Estimates for ideal, clean interfaces

O-terminated PdCoO2(0001) with a CoAl(110) overlayer
functional: ML-predicted r2SCAN+rVV10
remark: this method has passed no lab check, and failed one on pairs that react
work of separation: 3.84 J/m²

film of Zn(10-10) on Ni2Si(100)
functional: ML-predicted r2SCAN+rVV10
work of separation: 2.98 J/m²

film of SrZn2P2(10-11) on Cu2CdSiS4(010)
functional: ML-predicted r2SCAN+rVV10
work of separation: 0.47 J/m²

film of Pd(110) on RbSmS2(10-11)
functional: ML-predicted r2SCAN+rVV10
remark: this method failed a lab check: work of separation
work of separation: 1.51 J/m²

film of MgAu(100) on K2PtCl6(100)
functional: ML-predicted r2SCAN+rVV10
remark: this method failed a lab check: work of separation
work of separation: 0.55 J/m²

film of SiTe2(10-10) on CuBS2(101)
functional: ML-predicted r2SCAN+rVV10
remark: this method failed a lab check: work of separation
work of separation: 0.6 J/m²

YOF(0001) with a Pd(111) overlayer
functional: ML-predicted r2SCAN+rVV10
remark: this method failed a lab check: a work of adhesion's change between two substrates
work of separation: 0.62 J/m²

film of TiSi2(010) [Fddd] on Cu2SnTe3(010)
functional: ML-predicted r2SCAN+rVV10
work of separation: 1.46 J/m²

film of Nd(0001) on AgAlS2(110)
functional: ML-predicted r2SCAN+rVV10
remark: this method failed a lab check: work of separation
work of separation: 1.83 J/m²

film of PrCd(111) on CoSn(20-21)
functional: ML-predicted r2SCAN+rVV10
work of separation: 2.43 J/m²

film of Ta3AlC2(0001) on W2C(010)
functional: ML-predicted r2SCAN+rVV10
work of separation: 5.68 J/m²

film of ScPd3(100) on TiW(100) [bcc (100)]
functional: ML-predicted r2SCAN+rVV10
work of separation: 4.2 J/m²